Task: estimate the ML-r²SCAN+rVV10 result for 2L-V2CS2 (remark: this method failed a lab check).
Answer: interfacial work of separation 0.401 J/m2

Q: What does ML-r²SCAN+rVV10 give for 1L-HfSe2/In (101)?
A: The unrelaxed separation energy per unit area is 0.48 J/m2.

Q: What does ML-r²SCAN and HSE06 give for LiScSiO4 (space group Pnma)?
A: The static relative permittivity is 11.1.

Task: estimate the ML-r²SCAN+U and HSE06 result for Y3V4Cu2O15 (space group Cmc21).
Answer: static relative permittivity 20.3

Q: What does ML-r²SCAN, quasi-harmonic to first order give for Mg2CuHgP4 (space group P21/c, no. 14)?
A: The r2SCAN-calculated average linear thermal expansivity at T = 300 K is 12.4 ppm/K.

Q: What does ML-r²SCAN+rVV10 with HSE06 band edges give for interstitial F in BaSb2F12 (space group Im-3m) (remark: further charges may be stable)?
A: The charge-state transition level (0/−) referenced to the VBM is 3.09 eV.

Q: What does ML-r²SCAN+rVV10 give for amorphous Ge19Si18Te29Se34 (remark: a learned potential made the glass)?
A: The gravimetric density is 4.27 g/cm^3.

Task: estimate the ML-r²SCAN+rVV10 result for Sn (101) covered by TiN (100) (remark: this method failed a lab check).
Answer: separation work 1.01 J/m2

Task: estimate the ML-r2SCAN meta-GGA result for the (10-13) surface of Na4MgGe (space group P6/mmm).
Answer: surface energy σ 0.30 J/m2

Q: What does ML-r²SCAN with hybrid band edges give for the a-Al0.8La0.2O1.5/GaAs insulator-semiconductor interface (remark: a learned potential made the glass; this method failed a lab check)?
A: The conduction-band edge of Al0.8La0.2O1.5 above that of GaAs is 2.33 eV.

Q: What does ML-r2SCAN meta-GGA give for Al3LaC3 (space group P63mc, no. 186)?
A: The enthalpy of formation is -0.25 eV per atom.

Task: estimate the ML-DFT (PBEsol) result for Ga5Y3O12 (space group Ia-3d, no. 230).
Answer: modulus of rigidity 85 GPa

Task: estimate the ML-r²SCAN+rVV10 result for WSiO5 (space group C2/c).
Answer: effective mass of electrons 1.22 m0

Task: estimate the ML-HSE06 hybrid DFT result for the (332) surface of Ac3Au3Sb4 (space group I-43d) (from the bulk band edges).
Answer: ionization potential (IP) 4.49 eV

Task: estimate the ML model of a learned potential result for amorphous 72.6SiO2-27.4Ta2O5 (mol%).
Answer: specific mass 4.20 g/cm^3

Q: What does ML-r²SCAN+rVV10 give for 1L-ZrNCl/Re (0001)?
A: The unrelaxed separation energy per unit area is 0.45 J/m2.

Task: estimate the ML-HSE06 hybrid DFT result for TiCe2O6 (space group P-62m, no. 189).
Answer: predicted energy gap 3.11 eV

Q: What does an ML model of the study of adsorption in HSE06 (starting from r²SCAN's structures) give for a (110)-oriented surface of Ni2Ti (space group Pmmm, no. 47)?
A: The energy of hydrogen adsorption with the Heyd–Scuseria–Ernzerhof (HSE06) functional is -0.90 eV.

Q: What does ML-r2SCAN meta-GGA give for BaSi on ZnS(001)?
A: The specific interface energy γi is -1.54 J/m2.

Task: estimate the ML-HSE06 with spin-orbit coupling result for TaAgTe3 (space group Cmcm, no. 63).
Answer: predicted energy gap 0.00 eV

Task: estimate the ML-HSE06 + spin-orbit coupling result for In0.4375Al0.5625As0.5P0.5/AlAsSb (56.25% Sb), strained to InP (001) (remark: this method failed a lab check).
Answer: valence-band edge of In0.4375Al0.5625As0.5P0.5 above that of AlAs0.4375Sb0.5625 -0.48 eV

Task: estimate the ML-r²SCAN with HSE06 band edges result for Cu-site Mg (Mg_Cu) in InZn2CuS4 (space group I-42m, no. 121) (remark: further charges may be stable).
Answer: charge-state transition level (+/0) referenced to the VBM 1.99 eV

Q: What does ML-r2SCAN meta-GGA give for the (210) surface of LiAl3As2Te2 (space group C2)?
A: The surface energy σ is 0.58 J/m2.

Q: What does ML-r2SCAN meta-GGA give for Hf6BaRbN9 (space group P312, no. 149)?
A: The effective mass of electrons is 0.67 m0.

Q: What does ML-r²SCAN+rVV10 give for a-Zr0.6Al0.26Sr0.11La0.03O0.909N0.557 (remark: a learned potential made the glass)?
A: The energy of formation from the elements is -2.72 eV per atom.

Task: estimate the ML-r2SCAN meta-GGA result for SnInCd14Zn14Na2 (space group Amm2, no. 38).
Answer: enthalpy of formation 0.01 eV per atom

Task: estimate the ML-r²SCAN+rVV10 result for amorphous 45.6B2O3-40SiO2-14.4Al2O3 (mol%) (remark: a learned potential made the glass).
Answer: gravimetric density 2.07 g/cm^3

Q: What does ML-r2SCAN meta-GGA give for a (100)-oriented surface of GaPt2NdP (space group P4/nmm, no. 129)?
A: The surface energy σ is 1.17 J/m2.

Task: estimate the ML-r2SCAN meta-GGA result for Mo2GaCuO8 (space group P2/c, no. 13).
Answer: effective mass of electrons 2.24 m0

Q: What does an ML model of a dielectric-dependent hybrid + spin-orbit coupling give for β-Ga2O3/β-AlIn0.25Ga0.75O3 on β-Al0.75In0.25GaO3(001) (remark: this method failed a lab check)?
A: The conduction-band edge of β-AlIn0.25Ga0.75O3 above that of β-Ga2O3 is 0.53 eV.

Q: What does ML-HSE06 hybrid DFT give for Nb2La4Ba8P11 (space group R3m, no. 160)?
A: The predicted energy gap is 0.00 eV.

Task: estimate the ML-r²SCAN+rVV10 result for S in dilute solid solution in Bi (space group R-3m, no. 166).
Answer: enthalpy of solution from the pure element 0.30 eV